formula, symmetry, theory, localised surface plasmon Q factor (−ε_1/ε_2) for 633 nm light
Hf3IrS, P4/nmm, ML-r2SCAN, 0.03
MnSb5, Cmmm, ML-r2SCAN+rVV10, 0.57